Cmce Ga(001) on Pm-3m BaSnO3(110)
functional: ML-r2SCAN+rVV10
remark: this method failed a lab check
work per unit area to separate the interface into two free surfaces: 1.4 J/m2

Pd3Sn(111) on a SiSe2(010) substrate
functional: ML-r2SCAN+rVV10
remark: this method failed a lab check
work per unit area to separate the interface into two free surfaces: 0.5 J/m2

I41/amd NbBO4(110) on Cc Cu2SnS3(010)
functional: ML-r2SCAN+rVV10
remark: this method failed a lab check
work per unit area to separate the interface into two free surfaces: 0.7 J/m2

PbTe(111) on a Sr2SnS4(100) substrate, lattice match 2
functional: ML-r2SCAN+rVV10
remark: this method failed a lab check
work per unit area to separate the interface into two free surfaces: 0.5 J/m2

Pm-3m ScAl3(110) on P-3m1 SnSe2(0001)
functional: ML-r2SCAN+rVV10
remark: this method failed a lab check
work per unit area to separate the interface into two free surfaces: 2.3 J/m2

V8N(100) on a ZrRu(100) substrate, lattice match 4
functional: ML-r2SCAN+rVV10
remark: this method failed a lab check
work per unit area to separate the interface into two free surfaces: 5.3 J/m2

CaWO4(112) on a LaVO4(001) substrate
functional: ML-r2SCAN+rVV10
remark: this method failed a lab check
work per unit area to separate the interface into two free surfaces: 1.2 J/m2

Im-3m Na(110) on Fm-3m CoSi2(110), fit 4
functional: ML-r2SCAN+rVV10
remark: this method failed a lab check
work per unit area to separate the interface into two free surfaces: 1.5 J/m2

P4/ncc Sr3SiO5(110) on R-3m Cs2O(0001)
functional: ML-r2SCAN+rVV10
remark: this method failed a lab check
work per unit area to separate the interface into two free surfaces: 0.5 J/m2

NdHg(111) on a SnO(001) substrate
functional: ML-r2SCAN+rVV10
remark: this method failed a lab check
work per unit area to separate the interface into two free surfaces: 0.9 J/m2

Ni(100) on a ZnCl2(110) substrate
functional: ML-r2SCAN+rVV10
remark: this method failed a lab check
work per unit area to separate the interface into two free surfaces: 1.3 J/m2

P63/mmc Ta3AlC2(0001) on Pbam Ca2SnO4(010)
functional: ML-r2SCAN+rVV10
remark: this method failed a lab check
work per unit area to separate the interface into two free surfaces: 3.7 J/m2

V3S(110) on a Ga2S3(010) substrate
functional: ML-r2SCAN+rVV10
remark: this method failed a lab check
work per unit area to separate the interface into two free surfaces: 1.8 J/m2

Fd-3m YIr2(100) on C2/c Ba2ZnO3(001)
functional: ML-r2SCAN+rVV10
remark: this method failed a lab check
work per unit area to separate the interface into two free surfaces: 1.9 J/m2

R-3c AlF3(01-12) on Fm-3m Au(111)
functional: ML-r2SCAN+rVV10
remark: this method failed a lab check
work per unit area to separate the interface into two free surfaces: 0.4 J/m2

AlTi4N3(0001) on a WSe2(0001) substrate
functional: ML-r2SCAN+rVV10
remark: this method failed a lab check
work per unit area to separate the interface into two free surfaces: 1.7 J/m2

CsO(011) on a GaAs(100) substrate, lattice match 2
functional: ML-r2SCAN+rVV10
remark: this method failed a lab check
work per unit area to separate the interface into two free surfaces: 0.3 J/m2

Ag3Sn(100) on a GaP(110) substrate
functional: ML-r2SCAN+rVV10
remark: this method failed a lab check
work per unit area to separate the interface into two free surfaces: 1.0 J/m2

RuO2(100) on a Ta2Se3(10-1) substrate
functional: ML-r2SCAN+rVV10
remark: this method failed a lab check
work per unit area to separate the interface into two free surfaces: 0.7 J/m2

LaYO3(001) on a Pb2O3(100) substrate
functional: ML-r2SCAN+rVV10
remark: this method failed a lab check
work per unit area to separate the interface into two free surfaces: 1.1 J/m2

Pnma TlAgTe(100) on P63mc BeO(10-10)
functional: ML-r2SCAN+rVV10
remark: this method failed a lab check
work per unit area to separate the interface into two free surfaces: 0.4 J/m2

R-3m NaN3(01-12) on P63/mmc Li3P(0001)
functional: ML-r2SCAN+rVV10
remark: this method failed a lab check
work per unit area to separate the interface into two free surfaces: 0.4 J/m2

Yb(110) on a ZnSiN2(010) substrate
functional: ML-r2SCAN+rVV10
remark: this method failed a lab check
work per unit area to separate the interface into two free surfaces: 2.5 J/m2

Pnma Ca3SiO(001) on R-3m NaTmS2(0001)
functional: ML-r2SCAN+rVV10
remark: this method failed a lab check
work per unit area to separate the interface into two free surfaces: 1.0 J/m2

monoclinic MoO2(10-1) on an InBi(001) substrate
functional: ML-r2SCAN+rVV10
remark: this method failed a lab check
work per unit area to separate the interface into two free surfaces: 0.4 J/m2

Fm-3m YP(100) on R-3c Al6Ge5(11-20)
functional: ML-r2SCAN+rVV10
remark: this method failed a lab check
work per unit area to separate the interface into two free surfaces: 1.2 J/m2

SiTe2(0001) on a SrZn2As2(0001) substrate
functional: ML-r2SCAN+rVV10
remark: this method failed a lab check
work per unit area to separate the interface into two free surfaces: 0.5 J/m2

YGe3(021) on a BiCuS2(001) substrate
functional: ML-r2SCAN+rVV10
remark: this method failed a lab check
work per unit area to separate the interface into two free surfaces: 1.0 J/m2

BaNb7O9(001) on a Hf3Te2(001) substrate
functional: ML-r2SCAN+rVV10
remark: this method failed a lab check
work per unit area to separate the interface into two free surfaces: 0.7 J/m2

Ag2MoO4(110) on a Ti2AlC(0001) substrate
functional: ML-r2SCAN+rVV10
remark: this method failed a lab check
work per unit area to separate the interface into two free surfaces: 4.8 J/m2

Ge2ON2(110) on an AgInO2(01-12) substrate
functional: ML-r2SCAN+rVV10
remark: this method failed a lab check
work per unit area to separate the interface into two free surfaces: 1.5 J/m2

Ag(111) on an YGe3(010) substrate
functional: ML-r2SCAN+rVV10
remark: this method failed a lab check
work per unit area to separate the interface into two free surfaces: 2.2 J/m2